Estimated by a model fitted to DFT

formula & theory & remark & result \\
\hline
trigonal discandium carbide (10-10)/monoclinic AlGa3N4(010) [wurtzite (11-20)] & ML-r2SCAN+rVV10 & this method failed a lab check: work of separation & work of interfacial separation 2.63 J/m2 \\
Pnnm FeAs2(001) on I41/amd TiO2(101) & ML-r2SCAN+rVV10 & - & work of interfacial separation 0.88 J/m2 \\
diniobium carbide (01−12) with a ruthenium aluminide (110) overlayer & ML-r2SCAN+rVV10 & this method has passed no lab check, and failed one on pairs that react & work of separation (WoS) 3.77 J/m2 \\
monoclinic tantalum diantimonide (001)/δ-NbN(100) & ML-r2SCAN+rVV10 & - & work of interfacial separation 2.22 J/m2 \\
perovskite neodymium scandate (101)/spinel zinc chromite (100) & ML-r2SCAN+rVV10 & - & work of interfacial separation 2.69 J/m2 \\
tetragonal TiGa3(112)/tetragonal strontium molybdate (101) & ML-r2SCAN+rVV10 & this method failed a lab check: work of separation & work of interfacial separation 0.66 J/m2 \\
tetragonal PdHg(111)/cubic cobalt monosilicide (100) & ML-r2SCAN+rVV10 & - & work of interfacial separation 3.06 J/m2 \\
cubic ScPt3(110)/fcc copper(111) & ML-r2SCAN+rVV10 & - & work of interfacial separation 3.71 J/m2 \\
Pnma ZrGe(001) on Pnma Nb2C(100) & ML-r2SCAN+rVV10 & - & work of interfacial separation 2.87 J/m2 \\
Pm-3m YbHg(100) on I41md NbP(001) & ML-r2SCAN+rVV10 & - & work of interfacial separation 2.83 J/m2 \\
rhombohedral KDyS2(10-11)/tin selenide (100) [Pnma] & ML-r2SCAN+rVV10 & - & work of interfacial separation 0.34 J/m2 \\
titanium dioxide (101) [P4_2/mnm]/orthorhombic silicon disulfide (100) & ML-r2SCAN+rVV10 & - & work of interfacial separation 0.22 J/m2 \\
cubic TmAu(110)/tetragonal silver gallium selenide (110) & ML-r2SCAN+rVV10 & this method failed a lab check: work of separation & work of interfacial separation 1.65 J/m2 \\
Fm-3m Ir(100) on I-42d CuBSe2(101) & ML-r2SCAN+rVV10 & this method failed a lab check: work of separation & work of interfacial separation 2.69 J/m2 \\
orthorhombic magnesium germanium nitride (010)/orthorhombic silver(III) oxide (010) & ML-r2SCAN+rVV10 & - & work of interfacial separation 2.67 J/m2 \\
monoclinic Pd5B2(100)/orthorhombic lanthanum gallate (110) & ML-r2SCAN+rVV10 & this method failed a lab check: work of separation & work of interfacial separation 1.28 J/m2 \\